Approximate values: calculated results with some random noise added.

For titanium hopping between interstitial positions in magnesium oxide (MgO) (net charge +4) (remark: In r2SCAN another form that isn't compact lies up to 0.3 eV below the one that the barrier counts from), approximate r2SCAN gives the migration barrier (in all three dimensions) as 2.35 eV.
In the case of the Ge/Si(111) heterojunction with In on an interfacial Ge or Si site (impurity sheet density 1.95×10¹⁴ cm⁻²), the segregation energy (from the interior of Si) from approximate r2SCAN is about -0.47 eV.
Approximate PBE0 predicts the metastable transition level above valence band (0/-1) for a vacant gallium site neighboring a beryllium atom occupying a gallium lattice site in monoclinic gallium oxide (remark: Be_Ga–v_Ga(0) can rearrange into a lower defect; Be_Ga–v_Ga can rearrange into a lower defect) to be about 1.94 eV.
Approximate r²SCAN with HSE06 band edges puts the hole barrier for a Ta₂C/N-terminated diamond (111) stack (remark: this method failed its lab check) at 1.8 eV.
For reference, the approximate HSE06 transition level above valence band (+6/+5) for N on O's site next to Si on Ga's site in beta-Ga2O3 (C2/m) (remark: the host may rearrange around N_O–Si_Ga(+6); N_O–Si_Ga(+6) may not be converged; N_O–Si_Ga(+5) is lower with its parts further apart; N_O–Si_Ga(+5) has rearranged away from the named sites; the host may rearrange around N_O–Si_Ga(+5); N_O–Si_Ga(+5) may not be converged) is 0.5 eV.
The approximate HSE06 result for the binding energy (positive if they attract) (between neutral defects) of a silicon atom occupying a boron lattice site neighboring a beryllium atom occupying a boron lattice site in c-boron arsenide is about 2.2 eV.
The approximate HSE06 result for the binding energy (positive if they attract) (F_O(+1) + Sb_Sn(+1) → F_O–Sb_Sn(+2)) of an antimony atom occupying a tin lattice site neighboring a fluorine atom occupying an oxygen lattice site in rutile tin dioxide is about -0.05 eV.
Going by approximate HSE06, the migration barrier (in all three dimensions) for Ru migration by the interstitial mechanism in SrTiO3 (I4/mcm, tetragonal, charge +4, unpaired electrons: 2) (remark: The search reached its limit of time before it had tried every likely hop, so a lower path is likelier than usual; The test that the top is a first-order saddle didn't settle) should be 0.7 eV.
The approximate r2SCAN result for the binding energy (positive if they attract) (Y_Ca(+1) + H_i(+1) → Y_Ca–H_i(+2)) of hydrogen in an interstitial position neighboring an yttrium atom occupying a calcium lattice site in fluorite calcium fluoride (remark: Y_Ca–H_i(+2) is lower with its parts further apart) is -0.75 eV.
This section concerns an indium atom occupying a gallium lattice site neighboring a germanium atom occupying a gallium lattice site in gallium nitride (GaN), whose binding energy (positive if they attract) (Fermi level at the valence band's top) in approximate HSE06 is 0.35 eV.
Going by approximate HSE06 with spin–orbit coupling, the segregation energy from the bulk for the B-for-Si substitution at plane 3, site 1 (4-fold coordinated by Si) in a-Ti₀.₅₀Si₀.₅₀-on-Si contact sample 26 should be about -1.18 eV.
For the top of the highest hop in which the guest moves of vacancy-assisted diffusion of substitutional copper on tantalum sites in cubic tantalum (Ta) (#229, bcc), approximate r2SCAN yields about 1.10 eV.
Property: unrelaxed work of separation; system: the 1L-h-BN/In (001) interface; approximate r²SCAN+rVV10 value: about 0.48 J/m².
